Within ML-r2SCAN+rVV10, monolayer GaSe on Nb2CS2 is found to have an unrelaxed work of adhesion of 0.3 J/m2.